Estimated by a model fitted to DFT

## GaSb, Cu interstitial in charge state 0, zinc-blende
ML-estimated r2SCAN results
activation energy for migration: 0.24 eV

## zinc-blende BAs, mobile interstitial Mo in charge state +3
ML-estimated HSE06 results
migration barrier: 2.82 eV